Machine-learning estimates, not calculations

Compound, Symmetry, Case, Method, Remark, Result
2H-WS2, -, Ag substituting for W paired with Al at a W site, ML-predicted HSE06, shallow levels aren't counted, thermodynamic charge transition level (-2/-3) from the valence band 0.91 eV
quartz-type GeO2, -, "complex of a Ge vacancy and an extra, interstitial Cr atom", ML-predicted HSE06, shallow levels aren't counted, position of the -2/-3 level above the VBM 5.46 eV
monoclinic HfO2, -, Ta_Hf-Cu_i pair, ML-estimated HSE06, shallow levels aren't counted, "+1/0 level, VBM-referenced 4.68 eV"
4H-SiC, -, complex of carbon replacing a silicon atom and gallium at a carbon site, ML-HSE06, shallow levels aren't counted, thermodynamic charge transition level (+1/0) from the valence band 0.7 eV
Cu2O, Pn-3m, Sr at a site normally held by Cu immediately neighbouring one Si atom in place of a host Cu atom, ML-estimated HSE06, shallow levels aren't counted, position of the +1/0 level above the VBM 1.21 eV
C, Fd-3m, Ga atom occupying a C site paired with an Y_C substitution, surrogate HSE06, shallow levels aren't counted, transition level above valence band (+1/0) 1.23 eV
cubic BAs, F-43m, F occupying one As site directly beside an extra Cr atom between lattice sites, surrogate HSE06, shallow levels aren't counted, (+1/0) level measured from the valence band maximum 0.61 eV
HfZrO4, Pc, "complex of nitrogen replacing an oxygen atom and a V_Zr vacancy, an ordered alloy", surrogate HSE06, shallow levels aren't counted, thermodynamic -3/-5 level above the valence band 3.03 eV
wurtzite AlN, P63mc, first-neighbour pair formed by Br substituting for N and a single Be atom replacing Al, ML-HSE06, shallow levels aren't counted, location of ε(+1/-1) above the valence band edge 4.91 eV
β-Ga2O3, -, W_Ga-Li_i complex, ML-estimated HSE06, shallow levels aren't counted, location of ε(+4/+3) above the valence band edge 1.48 eV
B4 ZnO, -, interstitial Cu atom with a single Mn atom replacing Zn as its nearest neighbour, ML-HSE06, shallow levels aren't counted, thermodynamic charge transition level (+2/+1) from the valence band 0.83 eV
α-quartz SiO2, -, vacancy on the Si sublattice in the first coordination shell of an extra F atom between lattice sites, estimated HSE06, shallow levels aren't counted, -1/-3 thermodynamic level (from VBM) 5.03 eV
alpha-Al2O3, R-3c, nearest-neighbour pair of an interstitial Cr atom and substitutional N on the O site, estimated HSE06, shallow levels aren't counted, energy of the +1/0 transition above the valence band top 4.55 eV
hexagonal La2O3, -, In_La-La_O complex, ML-predicted HSE06, shallow levels aren't counted, ε(+5/+3) − E_V 2.31 eV
"crystalline InGaZnO4, with Ga and Zn ordered in rows", -, nearest-neighbor pair of magnesium at a zinc site and iron on the zinc site, ML-predicted HSE06, shallow levels aren't counted, transition level above valence band (+1/0) 2.16 eV
bixbyite Y2O3, -, As on Y's site next to F on O's site, ML-estimated HSE06, shallow levels aren't counted, "-1/-3 level, VBM-referenced 4.89 eV"
hexagonal GaN, -, Cu interstitial beside a C atom occupying a N site, ML-estimated HSE06, shallow levels aren't counted, ε(+2/+1) − E_V 0.16 eV
cubic Sc2O3, Ia-3, Zr_Sc-Be_i pair, estimated HSE06, shallow levels aren't counted, 0/-1 ionization level above the VBM 5.12 eV
Ge-I, -, Zn_Ge-V_Ge pair, ML-predicted HSE06, shallow levels aren't counted, -2/-3 thermodynamic level (from VBM) 0.64 eV
rock-salt MgO, -, complex of Te on the O sublattice and Ag at a site normally held by Mg at nearest-neighbour separation, ML-predicted HSE06, shallow levels aren't counted, transition level above valence band (+4/+3) 0.08 eV
rutile SnO2, -, nearest-neighbor pair of the oxygen vacancy and beryllium substituting for tin, ML-estimated HSE06, shallow levels aren't counted, thermodynamic +2/+1 level above the valence band 0.41 eV
Si2N2O, Cmc21, P substituting for Si next to Sc in place of one Si atom, ML-predicted HSE06, shallow levels aren't counted, energy of the 0/-2 transition above the valence band top 5.29 eV
cubic GaAs, -, B on Ga's site next to Li on Ga's site, ML-HSE06, shallow levels aren't counted, energy of the 0/-1 transition above the valence band top 0.08 eV
zinc-blende InP, -, nearest-neighbour configuration of Fe occupying one In site and the Se_P substitutional defect, estimated HSE06, shallow levels aren't counted, position of the +1/0 level above the VBM 0.24 eV
silicon, -, Cl substituting for Si next to substitutional S on the Si site, surrogate HSE06, shallow levels aren't counted, ε(+2/+1) − E_V 0.56 eV
beta-Si3N4, P63/m, substitutional Sr on the Si site and the N_i defect side by side, surrogate HSE06, shallow levels aren't counted, ε(+3/+2) − E_V 0.23 eV
hexagonal BN, -, "nearest-neighbor pair of an extra, interstitial N atom and Se substituting for N", surrogate HSE06, shallow levels aren't counted, energy of the 0/-1 transition above the valence band top 3.27 eV
zinc-blende SiGe, F-43m, "vacancy of Si next to interstitial vanadium (V, which isn't a vacancy), an ordered alloy", estimated DFT-HSE06, shallow levels aren't counted, ε(+/0) − E_v 0.14 eV